Output of a DFT surrogate for real and hypothetical materials (not first-principles results)

Calculations on NaInO3 (Pccn) with ML-DFT (r2SCAN) yield an energy separation ΔE to the next valence band of 0.00 eV.
With ML-r2SCAN+rVV10, we obtain for barium gadolinium selenide (BaGd<sub>2</sub>Se<sub>4</sub>) (Pnma) an energy separation ΔE to the next valence band of 0.04 eV.
With ML-DFT (r2SCAN), we obtain for copper arsenide (Cu<sub>2</sub>As<sub>7</sub>) (C2/m) an energy separation ΔE to the next valence band of 0.17 eV.
With ML-r2SCAN+rVV10, we obtain for C<sub>10</sub>H<sub>18</sub>O<sub>4</sub>S<sub>2</sub> (P2<sub>1</sub>/c) an energy separation ΔE to the next valence band of 0.00 eV.
Calculations on Rb<sub>2</sub>HfI<sub>2</sub>Br<sub>4</sub> (P-1) with ML-r2SCAN+rVV10 yield an energy separation ΔE to the next valence band of 0.03 eV.
With ML-r2SCAN+rVV10, we obtain for Ca<sub>2</sub>Bi<sub>2</sub>O<sub>2</sub>Te<sub>3</sub> (R3) an energy separation ΔE to the next valence band of 0.58 eV.
Calculations on Ag<sub>3</sub>PSe<sub>3</sub> (R3c) with ML-DFT (r2SCAN) yield an energy separation ΔE to the next valence band of 0.90 eV.
With ML-DFT (r2SCAN), we obtain for lanthanum hafnium niobium oxide (LaHfNbO<sub>6</sub>) (P4<sub>2</sub>nm) an energy separation ΔE to the next valence band of 0.05 eV.
Calculations on lithium strontium bromide (Li<sub>4</sub>SrBr<sub>6</sub>) (Cmcm) with ML-r2SCAN+rVV10 yield an energy separation ΔE to the next valence band of 0.01 eV.
Calculations on Bi<sub>2</sub>O<sub>2</sub>(SeO<sub>4</sub>) (Ccce) with ML-DFT (r2SCAN) yield an energy separation ΔE to the next valence band of 0.04 eV.
With ML-DFT (r2SCAN), we obtain for MnO(SeO<sub>3</sub>) (Ima2) an energy separation ΔE to the next valence band of 0.10 eV.
With ML-r2SCAN+rVV10, we obtain for C<sub>2</sub>H<sub>8</sub>ClO<sub>3</sub>Sb (P2<sub>1</sub>2<sub>1</sub>2<sub>1</sub>) an energy separation ΔE to the next valence band of 0.00 eV.